Estimates, from a fitted model

# ML-estimated shear modulus [GPa]
Ce6Ni = 12
Ba0.92Ni4Sb7.47Si4.53 = 46
TiB1.92O0.05 = 260
Co₂SiH₄S₆ = 17
Zr0.4Li0.6 = 18
MoMgSrBaO₆ = 77
TlNb₂C = 80
Sr0.0943Fe0.8487O = 56
Co₄AlLa = 42
Ba₀.₉₂Sn₂.₆₈Sb₉.₃₂Ni₄ = 42
Fe₄Zr₃Cl₂₁ = 9
H₆C₈Se₂ = 3.5
KPAuSe₃ (C2/m) = 9
Ta₂Te₃O₁₄ = 90
GeNbCo = 110
Zr₀.₉₅Mn₀.₀₅ = 30